tetragonal KRb2GeF7 (#127)
functional: ML-r2SCAN meta-GGA
electron effective mass along c: 0.59 m0

TiMn2Al12ZnW (P63mc)
functional: ML-r2SCAN meta-GGA
imaginary part of the interband dielectric function at 0.75 eV: 54

orthorhombic LaPtIn2 (#62)
functional: ML-r2SCAN meta-GGA
solar absorptance αs (opaque): 44.1 %

Cs2ReI6 (P21/c)
functional: ML-r2SCAN+rVV10
energy separation to the next valence band of the same spin: 0.001 eV

monoclinic Ga3AlN4 (#6), C-on-N substitution, in the growth that favours it most
functional: ML-r2SCAN with HSE06 band edges
remark: further charges may be stable
defect formation energy ΔHD,q (q = +2, EF = EV): 2.58 eV

orthorhombic HfCo5 (#65)
functional: ML-r2SCAN meta-GGA
average sound velocity: 3.02 km/s

tetragonal CrCo2Mn (#123)
functional: ML-r2SCAN meta-GGA
DOS at EF: 0.697 per eV per atom

orthorhombic TaNb3Se6 (#18)
functional: ML-r2SCAN meta-GGA
density ρ: 7.52 g/cc

monoclinic Cu2HfTeSe2 (#12)
functional: ML-HSE06 hybrid DFT
predicted Eg (with SOC): 0.84 eV

Cs2LiAlSb2 (Ibam)
functional: ML-r2SCAN+SOC
r2SCAN+SOC band gap: 1.19 eV

Sb (0001) contact to AlGaN2 (010) [wurtzite (10-10)]
functional: ML-r2SCAN+rVV10 with HSE06 band edges
remark: this method failed a lab check
p-type barrier height: 2.30 eV

triclinic AgAc2Ni (#1)
functional: ML-r2SCAN meta-GGA
650 nm reflectance: 59.7 %

CrMgO2(OH) (Cmc21)
functional: ML-r2SCAN+U
vibrational Helmholtz free energy at 298 K: 100 meV per atom

monoclinic CsBe2TiF8 (#6)
functional: ML-r2SCAN+U shifted to the HSE06 gap
RI at 589 nm: 1.42

orthorhombic Gd2OF3 (#74)
functional: ML-r2SCAN+U
stiffness coefficient c66: 39.5 GPa

monoclinic Rb2SrZrW3S16 (#15), at 300 K
functional: ML-r2SCAN+rVV10
isochoric heat capacity per unit volume: 1.44 MJ/(m³ K)